According to ML-r2SCAN meta-GGA, Sr₃Nb₅Cu₂O₁₅F₃ [P2₁] has an enthalpy of formation of -2.94 eV atom⁻¹.